- double perovskite Ca$_2$ScTaO$_6$: ML-TASK estimated band gap 5.03 eV
- (321)-oriented RaInMoRh$_2$O surface (space group Pm-3m): ML-DFT (r2SCAN) work function 2.99 eV
- ZrNi3C (space group Pm-3m), (221) surface: ML-r2SCAN+rVV10 surface energy 2.08 J/m²
- BL TaTe$_2$: ML-r2SCAN+rVV10 (remark: this method failed a lab check) work of separation 0.413 J/m²
- amorphous La$_{19.1}$Y$_{18.7}$Ba$_{2.8}$O$_{59.4}$: ML-r2SCAN+rVV10 (remark: a learned potential made the glass) formation energy -3.67 eV/atom
- (100)-oriented UAu$_2$Al$_2$ surface (space group P4/nmm): an ML model of the study of adsorption in HSE06 (starting from r2SCAN's structures) adsorption energy of S by HSE06 -2.57 eV
- strontium stannate/strontium hafnate interface on a (001) Sr$_{0.5}$Pb$_{0.5}$Hf$_{0.25}$Ti$_{0.75}$O$_3$ substrate: an ML model of a dielectric-dependent hybrid + spin-orbit coupling (remark: this method failed a lab check) electron barrier from the first layer into the second 2.14 eV
- yttrium tantalate (space group I4$_1$/a): ML-DFT (r2SCAN) (remark: without LO-TO splitting) highest zone-center phonon frequency 814 cm⁻¹
- Sr$_2$Pt$_4$Ga$_3$P (space group P-4m2): ML-DFT (r2SCAN) bulk modulus 111 GPa
- Cu$_6$Pt (space group R-3m), interchange of one Cu atom and one Pt atom, charge: 0: ML-DFT (r2SCAN) energy to exchange two nearby atoms 0.07 eV
- Zr$_3$In$_2$Ga$_4$Ag$_{18}$ (space group P4/nmm): ML-DFT (r2SCAN) estimated band gap 0.00 eV
- amorphous Zr69K16Sr11Ti4 oxynitride with 31% N: ML-r2SCAN+rVV10 (remark: a learned potential made the glass) formation energy -2.84 eV/atom
- LaSb5O12 (space group R-3m), N on O's site: ML-hybrid DFT (HSE06) (remark: further charges may be stable) transition level above valence band (0/-1) 2.12 eV
- amorphous Ge35Sb19Se24Te22: ML-r2SCAN+D3 (remark: a learned potential made the glass) formation energy -0.01 eV/atom
- Cu2Sb on N-terminated diamond(111): ML-r2SCAN with HSE06 band edges (remark: this method failed a lab check) electron barrier 0.67 eV
- (001)-oriented Mg$_3$CrS$_4$ surface (space group Cm): ML-r2SCAN+rVV10 ionization potential 4.42 eV
- Ba2CaZn3 (space group Cmmm): ML-DFT (r2SCAN) formation energy -0.16 eV per atom
- HfCoB4 (space group Cmmm): ML-DFT (r2SCAN) estimated band gap 0.00 eV
- TmAu(110)/lead telluride (100): ML-r2SCAN+rVV10 (remark: this method failed a lab check) work of separation 1.32 J/m²
- Pb(111) on LiF(001) (rock salt structure): ML-r2SCAN+rVV10 (remark: this method failed a lab check) work of separation 0.25 J/m²
- film of ScSn$_2$ on InAlP$_2$(001): ML-DFT (r2SCAN) interface energy -0.14 J/m²
- P63/mmc MnAs(10-10) on F-43m GaAs(110): ML-r2SCAN+rVV10 (remark: this method failed a lab check) work of separation 1.16 J/m²
- Ni$_8$H$_6$AlBrO$_8$ (space group R3): ML-hybrid DFT (HSE06) estimated band gap 3.29 eV
- antimony(0001)–copper aluminum oxide (01−12) interface: ML-r2SCAN+rVV10 with HSE06 band edges electron barrier 1.86 eV
- Mg3Cd3HgO7 (space group Pc): ML-r2SCAN+rVV10 bulk modulus 118 GPa
- BaGa(BO3)F2 (space group P63/m), Er on Ba's site, in the growth that favours it most: ML-r2SCAN with HSE06 band edges (remark: further charges may be stable) formation energy with Fermi level in mid gap 1.57 eV
- amorphous Hf$_{32}$Zr$_{1.3}$O$_{66.7}$: ML-r2SCAN+rVV10 (remark: a learned potential made the glass) Young's modulus 152 GPa
- calcium oxide (100)/aluminum antimonide (111)B interface: ML-r2SCAN+rVV10 with HSE06 band edges valence offset (film less substrate) -2.97 eV
- β-Al$_{0.5}$In$_{0.25}$Ga$_{1.25}$O$_3$/β-Al$_{1.25}$In$_{0.5}$Ga$_{0.25}$O$_3$ interface on a (010) β-Al$_{0.75}$Ga$_{1.25}$O$_3$ substrate: an ML model of a dielectric-dependent hybrid + spin-orbit coupling (remark: this method failed a lab check) hole barrier from the first layer into the second 0.24 eV
- Cs12K2V3Pd2Se13 (space group I4/mmm), (001) surface, from the bulk band edges: ML-hybrid DFT (HSE06) ionization potential 2.86 eV
- (100)-oriented PdMoCa$_4$ surface (space group I4$_1$md): ML-DFT (r2SCAN) work function 2.73 eV
- MgNb$_2$O$_4$ (space group Pbcm), neutral V$_{\mathrm{Mg}}$ defect, at the Mg-rich extreme: ML-DFT (r2SCAN) formation energy 2.80 eV